Estimated by a model fitted to DFT

Task: estimate the ML-estimated r2SCAN+rVV10 result for YPd3(111)/PdHg(101).
Answer: separation work 2.91 J m⁻²

Task: estimate the ML-estimated r2SCAN+rVV10 result for CsBr(110)/Tb2O2Te(103).
Answer: separation work 0.43 J m⁻²

Task: estimate the ML-estimated r2SCAN+rVV10 result for Pd(110)/CrN(100) (remark: this method failed a lab check: work of separation).
Answer: separation work 2.47 J m⁻²

Q: What does ML-estimated r2SCAN+rVV10 give for TcP3(100)/K3Sb(10-10)?
A: The separation work is 0.61 J m⁻².

Q: What does ML-estimated r2SCAN+rVV10 give for Pmmn Cu3Sn(100) on Fm-3m ScSb(100)?
A: The separation work is 1.26 J m⁻².

Task: estimate the ML-estimated r2SCAN+rVV10 result for TaIr3(100)/Zr5Te4(110).
Answer: separation work 2.7 J m⁻²

Task: estimate the ML-estimated r2SCAN+rVV10 result for TmMg(110)/Ca2Si(011) (remark: this method failed a lab check: work of separation).
Answer: separation work 1.42 J m⁻²

Q: What does ML-estimated r2SCAN+rVV10 give for Ru(0001)/RbErO2(0001) (remark: this method failed a lab check: work of separation)?
A: The separation work is 0.45 J m⁻².